Estimates for ideal, clean interfaces

Formula & Theory & Work of separation per unit area [J/m2] \\
\hline
LaRu$_2$ (110) (Fd$\bar{3}$m)/PdCoO$_2$ (0001) (R$\bar{3}$m) stack & ML-estimated r2SCAN+rVV10 & 4.51 \\